crystal; symmetry; system; method; adsorption energy of atomic oxygen at the GGA-RPBE level [eV]
CaNiO4; P-6m2; (10-10) facet; ML-RPBE; 2.64